Machine-learning estimates for possibly hypothetical materials.

(ZrO₂)₀.₄₉(TiO₂)₀.₃₇(SrO)₀.₁₄ glass / ML-r2SCAN+rVV10 (remark: a learned potential made the glass) / ΔEf -3.51 eV per atom
amorphous B50Hf27Zr19Si4 oxynitride with 46% N / ML-r2SCAN+rVV10 (remark: a learned potential made the glass) / ΔEf -2.22 eV per atom